Values estimated by a neural network for real and hypothetical materials.

| Compound | Symmetry | Functional | ω_p [eV] |
|---|---|---|---|
| YNi4Ga2 | P42/mnm | ML-r2SCAN | 3.6 |